These calculated values have been blurred a little, so none is exact

Calculations on the N-Mo pair (N(O)–Mo(In)) in bixbyite In2O3 [Ia-3, No. 206] with approximate HSE (remark: the host may rearrange around Mo_In–N_O(+4)) yield a binding energy (positive if they attract) (Mo_In(+3) + N_O(+1) → Mo_In–N_O(+4)) of -0.46 eV.

With approximate HSE, we obtain for the Nb-Mg pair (Nb(Ti)–Mg(Ti)) in rutile TiO2 (remark: sensitive to the host's soft mode; the host may rearrange around Mg_Ti–Nb_Ti(+1)) a binding energy (positive if they attract) (Mg_Ti(0) + Nb_Ti(+1) → Mg_Ti–Nb_Ti(+1)) of 0.09 eV.

With approximate HSE, we obtain for Al on Zr's site next to Si on Zr's site in monoclinic ZrO2 [P21/c] a transition level above valence band (0/-1) of 1.14 eV.

Calculations on the Sc-Sc pair (Sc(Si)–Sc(Si)) in 4H-SiC [P63mc, No. 186] with approximate HSE yield a binding energy (positive if they attract) (Sc_Si(-1) + Sc_Si(0) → Sc_Si–Sc_Si(-1)) of 0.33 eV.

With approximate HSE, we obtain for the H-Zn pair (H(i)–Zn(Sn)) in cassiterite (SnO2) a binding energy (positive if they attract) (between neutral defects) of 3.08 eV.

Calculations on H(i) migration in ZnTe (q = -1) with approximate r²SCAN yield a migration barrier (in all three dimensions) of 0.82 eV.

With approximate r²SCAN, we obtain for Ni migration by the vacancy mechanism in ZnSe [F-43m] (zinc-blende, on Zn's site, paired with a vacancy of Zn, charge -2, unpaired electrons: 2) a migration barrier (in all three dimensions) of 0.96 eV.

Calculations on the Mg-Ga pair (Mg(Al)–Ga(Al)) in theta-Al2O3 [C2/m, No. 12] with approximate HSE yield a binding energy (positive if they attract) (Ga_Al(0) + Mg_Al(0) → Ga_Al–Mg_Al(0)) of 0.1 eV.